Estimates for ideal, clean interfaces

[ML-predicted r²SCAN+rVV10] monoclinic MoO2 (100) deposited on SnO2 (101) (remark: this method failed a lab check: work of separation): work of separation = 3.7 J m-2
[ML-predicted r²SCAN+rVV10] P-62m CaP(10-10) on Cmce BaB2Se6(001): work of separation = 0.8 J m-2